Machine-learning estimates, not calculations

When N on C's site next to interstitial Li in C in Fd-3m is calculated with ML-HSE, the binding energy of the complex (> 0 is attractive) for Fermi energy at mid-gap is 0.92 eV. When interstitial vanadium diffusion in zinc oxide (ZnO) in #186 (wurtzite, net charge 0) is calculated with ML-predicted HSE, the migration barrier is 1.07 eV. When the (S_O–N_O) defect complex in o-hafnium oxide in #29 is calculated with ML-HSE (remark: shallow levels aren't counted), the (-1/-3) defect level above the top of the valence band is 5.99 eV. We ran ML-HSE on the (Mg_Si–As_N) defect complex in beta-silicon nitride (remark: shallow levels aren't counted) and found that its (+2/+1) defect level above the top of the valence band is 1.39 eV. We ran surrogate HSE on the (O_i–Ca_Al) defect complex in alpha-alumina (remark: shallow levels aren't counted) and found that its (+2/+1) defect level below the bottom of the conduction band is 7.75 eV. When Ta migration by the interstitial mechanism in La2O3 in P-3m1 (hexagonal, charge +1) is calculated with surrogate HSE, the migration barrier is 1.46 eV. When P on O's site next to Se on O's site in bixbyite In2O3 in Ia-3 is calculated with surrogate HSE, the binding energy of the complex (> 0 is attractive) for (P_O-Se_O)••••• formed from P_O••••• + Se_O× is 0.38 eV. When the (Na_Al–As_N) defect complex in wurtzite aluminum nitride in #186 is calculated with surrogate HSE, the binding energy of the complex (> 0 is attractive) for (As_N-Na_Al)× formed from As_N• + Na_Al′ is 2.4 eV. We ran surrogate HSE on the (O_i–Li_Hf) defect complex in ordered Hf0.5Zr0.5O2 in #7 (ordered alloy phase) (remark: shallow levels aren't counted) and found that its (+1/0) defect level above the top of the valence band is 1.17 eV. When the (Ti_Ga–Mg_Ga) defect complex in wurtzite gallium nitride in #186 is calculated with ML-predicted HSE, the binding energy of the complex (> 0 is attractive) for Fermi energy at the valence band edge is 0.47 eV. We ran estimated HSE on Se on O's site next to Sr on Zr's site in monoclinic ZrO2 in P21/c (remark: shallow levels aren't counted) and found that its (0/-2) defect level above the top of the valence band is 2.22 eV.